ML estimates

When GaAl4Sb5 [Imm2] is calculated with ML-r2SCAN, without spin-orbit coupling, over all directions, the average electron effective mass is 0.29 m_e.
We ran ML-r2SCAN+rVV10 with HSE06 band edges on Fm-3m LaSb(100) on Fm-3m MgO(100) (remark: this method failed a lab check) and found that its n-SBH is 3.36 eV.
We ran ML-r2SCAN on a learned potential's paths on v(Pa) migration in thorium protactinium carbide Th3PaC4 [P4/mmm] (path: the easiest) and found that its migration barrier Em is 2.82 eV.
When Li4MnFe2RuO8 [Imma] is calculated with ML-r2SCAN+U, the mh* is 2.48 m_e.
We ran ML-r2SCAN with HSE06's shift on amorphous HfO2-SiO2-Al2O3 (molar ratio 74:21.9:4.2) (remark: a learned potential made the glass; this method failed a lab check) and found that its estimated Tauc band gap is 5.71 eV.
When the nickel cobalt antimonide Ni5CoSb8 [F-43m] is calculated with ML-r2SCAN meta-GGA, the unscreened plasma frequency is 3.86 eV.
When the titanium aluminum vanadium fluoride TiAl3V2F15 [C2/c] is calculated with ML-r2SCAN+U, the formation energy per atom is -3.56 eV atom⁻¹.
We ran ML-HSE06 hybrid DFT on CdLaNiO4 [I4mm] and found that its estimated Eg is 0.00 eV.
We ran ML-HSE06 hybrid DFT on SrZnGeAuSe4 [P21/c] and found that its estimated Eg is 1.68 eV.
When a (110)-oriented surface of silver mercury indium selenide AgHg2InSe4 [I-42m] is calculated with ML-r2SCAN+rVV10, the surface formation energy is 0.37 J m⁻².
When body-centered cubic Na(100) on a cubic TiNiSn(110) substrate, lattice match 2 is calculated with ML-r2SCAN+rVV10 (remark: this method failed a lab check), the work of separation is 1.16 J m⁻².
We ran ML-HSE06 with spin–orbit coupling on the interface of HgxCd1−xS (x = 0.1875) with AlxGa1−xAs (x = 0.125) (substrate: InP(001)) (remark: this method failed a lab check) and found that its conduction-band edge of the second layer above that of the first layer is 0.48 eV.